Machine-learning estimates, not calculations

crystal & symmetry & case & method & result \\
\hline
In0.5Ga0.5As, with In and Ga in alternate (001) planes (the real alloy is mostly random) & - & Be on In's site next to Sc on Ga's site & ML-HSE06 & binding energy for Be_In(-1) + Sc_Ga(0) → Be_In–Sc_Ga(-1) 0.12 eV \\
bulk 2H-WS2 & - & Ba substituting for W paired with a Zr atom occupying a W site & ML-predicted HSE06 & binding energy when E_F lies at the conduction band's bottom -1.09 eV \\
diamond cubic Si & Fd-3m & nearest-neighbor pair of an extra, interstitial chlorine atom and gold on the silicon site & ML-estimated HSE06 & binding energy (positive if they attract) (between neutral defects) 1.64 eV \\
Hf0.5Zr0.5O2 in hafnia's polar orthorhombic form, with Hf and Zr in alternate (001) planes & - & C_O-Si_Zr complex & ML-estimated HSE06 & complex binding energy with E_F at the host's own trapped hole's level 1.9 eV \\
rock-salt MgO & - & Sr on Mg's site next to interstitial Li & ML-estimated HSE06 & binding energy (positive if they attract) (between neutral defects) 0 eV \\
wurtzite AlN & - & B_Al-Fe_i pair & estimated HSE06 & binding energy (positive if they attract) (B_Al(0) + Fe_i(+2) → B_Al–Fe_i(+2)) 1.35 eV \\
BN & F-43m & Ge on B's site next to interstitial Co & ML-estimated HSE06 & binding energy (positive if they attract) (Fermi level at the conduction band's bottom) 1.64 eV \\
β-Si3N4 & P63/m & Ge replacing a Si atom paired with substitutional Nb on the Si sublattice & ML-estimated HSE06 & complex binding energy for total charge -1 0.2 eV \\
wurtzite GaN & P63mc & S_N substitutional defect directly beside one Cl atom in an interstitial position & estimated HSE06 & pair binding energy at total charge +1 -0.02 eV \\
zinc-blende CdTe & - & nearest-neighbor pair of Zn replacing a Cd atom and Ti on the Cd site & surrogate HSE06 & energy gain upon Ti_Cd(+2) + Zn_Cd(0) → Ti_Cd–Zn_Cd(+2) 0.05 eV \\
wurtzite ZnO & P63mc & Re at a site normally held by Zn paired with Al substituting for Zn at nearest-neighbour distance & surrogate HSE06 & binding energy (positive if they attract) (Al_Zn(+1) + Re_Zn(+1) → Al_Zn–Re_Zn(+2)) -0.5 eV \\
zinc-blende BAs & - & W at a B site beside a Fe atom occupying a B site & ML-predicted HSE06 & defect-pair binding energy for Fe_B(-1) + W_B(0) → Fe_B–W_B(-1) 0.34 eV \\
monoclinic ZrO2 & - & Mo on the Zr site beside In at a Zr site & ML-estimated HSE06 & binding energy (positive if they attract) (between neutral defects) 2.98 eV \\
bulk 2H-MoS2 & - & Nb on Mo's site next to a vacancy of Mo & ML-predicted HSE06 & charge-neutral pair binding energy 0.34 eV \\
corundum (Al2O3) & - & 1NN complex of one F atom in place of a host O atom with the Cl interstitial & estimated HSE06 & binding energy of the pair in charge state +3 -0.37 eV \\
zinc-blende InP & - & Cu_i-N_i complex & ML-estimated HSE06 & Fermi-level-dependent binding energy at the valence band's top 0.02 eV \\
monoclinic Ga2O3 & - & W_Ga-Na_i pair & ML-estimated HSE06 & binding energy in the neutral charge state 0.06 eV \\
cubic Y2O3 & Ia-3 & Ge on Y's site next to interstitial vanadium (V, which isn't a vacancy) & ML-hybrid DFT (HSE06) & E$_{b}$ for neutral defects (> 0 is attractive) 3.11 eV \\
anatase TiO2 & - & nearest-neighbor pair of Zr substituting for Ti and a Ni atom occupying a Ti site & estimated HSE06 & association energy for Ni_Ti(0) + Zr_Ti(0) + h⁺ → Ni_Ti–Zr_Ti(+1) 0.18 eV \\
4H-SiC & - & defect pair of a phosphorus dopant on a carbon site and a vanadium interstitial defect & surrogate HSE06 hybrid DFT & pairing energy (neutral defects, positive means attraction) 0.92 eV \\
bixbyite In2O3 & Ia-3 & 1NN complex of a single H interstitial with the K interstitial & ML-estimated HSE06 & binding energy in the neutral charge state -0.19 eV \\
monoclinic HfO2 & - & Si on O's site next to interstitial K & ML-predicted HSE06 & association energy for Si_O(+6) + K_i(+1) → Si_O–K_i(+7) -0.99 eV \\
hafnon, HfSiO4 & - & one Zn atom in place of a host Hf atom as a nearest neighbour of the V_Hf defect & surrogate HSE06 & complex binding energy for total charge -4 -0.64 eV \\
hexagonal GeO2 & - & Mg on Ge's site next to Y on Ge's site & ML-estimated HSE06 & binding energy of the 0 complex 2.2 eV \\